Estimated by a model fitted to DFT

Calculations on a vacancy of O next to interstitial vanadium (V, which isn't a vacancy) in MgO (Fm-3m) with ML-estimated DFT-HSE06 (remark: shallow levels aren't counted) yield a (+2/+3) level relative to the valence band maximum of 2.57 eV. With ML-predicted HSE06, we obtain for Ga substituting for Te with interstitial C as its nearest neighbour in zinc-blende ZnTe an energy gain upon Ga_Te(0) + C_i(0) → Ga_Te–C_i(0) of 1.28 eV.